Surrogate-model predictions

α-Al2O3 (space group R-3c), Fe on Al's site next to Ge on Al's site; ML-DFT-HSE06; binding energy (positive if they attract) (Fermi level at the valence band's top) -0.96 eV
monoclinic hafnium dioxide (space group #14), pair made of a substitutional Ti impurity at the Hf site and H in an interstitial position; estimated DFT-HSE06; binding energy (positive if they attract) (Ti_Hf(0) + H_i(+1) → Ti_Hf–H_i(+1)) 0.2 eV
monoclinic ZrO2 (space group P21/c), Zn on Zr's site next to Zr on O's site; estimated DFT-HSE06; binding energy (positive if they attract) (Zn_Zr(-2) + Zr_O(+2) → Zn_Zr–Zr_O(0)) 2.92 eV
BN (space group F-43m), As on B's site next to Sc on B's site; ML-predicted DFT-HSE06; binding energy (positive if they attract) (As_B(0) + Sc_B(0) → As_B–Sc_B(0)) 0.31 eV
bixbyite In2O3 (space group Ia-3), Y on In's site next to a vacancy of In; ML-DFT-HSE06; binding energy (positive if they attract) (between neutral defects) 0.33 eV
4H-SiC (space group P63mc), Mg on Si's site next to S on C's site; ML-predicted DFT-HSE06; binding energy (positive if they attract) (Mg_Si(-1) + S_C(+2) → Mg_Si–S_C(+1)) 1.86 eV
2H-MoS2 (space group P63/mmc), Nb on Mo's site next to a vacancy of Mo; ML-DFT-HSE06; binding energy (positive if they attract) (Nb_Mo(-1) + v_Mo(-1) → Nb_Mo–v_Mo(-2)) -0.25 eV
InGaZnO₄ (indium gallium zinc oxide) (space group #10), pair made of a substitutional Sb impurity at the In site and a Zn-on-Ga antisite defect, modeled as an ordered alloy; ML-predicted DFT-HSE06; binding energy (positive if they attract) (between neutral defects) 3.03 eV
beta-gallia, pair made of a substitutional Ba impurity at the Ga site and a substitutional Be impurity at the Ga site; estimated DFT-HSE06; binding energy (positive if they attract) (Ba_Ga(-1) + Be_Ga(-1) → Ba_Ga–Be_Ga(-2)) 0.17 eV
β-trisilicon tetranitride, pair made of a substitutional O impurity at the N site and a substitutional Zr impurity at the Si site; ML-predicted DFT-HSE06; binding energy (positive if they attract) (Fermi level at the conduction band's bottom) 0.3 eV
CuAu-I ordered InGaAs₂, pair made of a substitutional Al impurity at the Ga site and a substitutional Sr impurity at the In site, modeled as an ordered alloy; ML-predicted DFT-HSE06; binding energy (positive if they attract) (Fermi level at the conduction band's bottom) -0.06 eV
zincite (zinc(II) oxide), pair made of a substitutional C impurity at the O site and a substitutional Nb impurity at the Zn site; estimated DFT-HSE06; binding energy (positive if they attract) (Fermi level at the valence band's top) -1.77 eV
alpha-quartz silicon dioxide (space group #154), pair made of the O vacancy and K in an interstitial position; ML-predicted DFT-HSE06; binding energy (positive if they attract) (between neutral defects) 1.57 eV
cubic yttrium(III) oxide (space group #206), pair made of a substitutional Ge impurity at the Y site and a substitutional Nb impurity at the Y site; ML-estimated DFT-HSE06; binding energy (positive if they attract) (between neutral defects) 1.79 eV
zinc-blende aluminium arsenide, pair made of a substitutional Se impurity at the As site and F in an interstitial position; ML-DFT-HSE06; binding energy (positive if they attract) (Se_As(+1) + F_i(+1) → Se_As–F_i(+2)) -0.33 eV
wurtzite AlN (space group P63mc), C on Al's site next to Ca on Al's site; ML-estimated DFT-HSE06; binding energy (positive if they attract) (Fermi level at the conduction band's bottom) -0.57 eV
diamond cubic Si (space group Fd-3m), S on Si's site next to interstitial vanadium (V, which isn't a vacancy); estimated DFT-HSE06; binding energy (positive if they attract) (S_Si(0) + vanadium_i(0) → S_Si–vanadium_i(0)) 1.65 eV
Si2N2O (space group Cmc21), Cl on O's site next to interstitial C; ML-estimated DFT-HSE06; binding energy (positive if they attract) (between neutral defects) 2.43 eV
wurtzite BeO (space group P63mc), Fe on Be's site next to P on Be's site; estimated DFT-HSE06; binding energy (positive if they attract) (between neutral defects) 0.96 eV
zinc-blende gallium(III) arsenide, pair made of a substitutional Cu impurity at the Ga site and C in an interstitial position; estimated DFT-HSE06; binding energy (positive if they attract) (Fermi level at the valence band's top) 1.24 eV
zinc-blende indium(III) phosphide, pair made of an In-on-P antisite defect and a substitutional W impurity at the In site; ML-estimated DFT-HSE06; binding energy (positive if they attract) (In_P(-2) + W_In(+1) → In_P–W_In(-1)) 1.79 eV
cubic diamond (carbon), pair made of a Ge substitutional and a Sc substitutional; estimated DFT-HSE06; binding energy (positive if they attract) (Fermi level at the valence band's top) 1.98 eV
alpha-germanium, pair made of a Sn substitutional and Na in an interstitial position; ML-DFT-HSE06; binding energy (positive if they attract) (Fermi level at the conduction band's bottom) 0.04 eV
HfZrO₄ (hafnium zirconate) (space group #7), pair made of a substitutional Ag impurity at the Zr site and a substitutional La impurity at the Zr site, modeled as an ordered alloy; estimated DFT-HSE06; binding energy (positive if they attract) (Ag_Zr(+1) + La_Zr(0) → Ag_Zr–La_Zr(+1)) 0.89 eV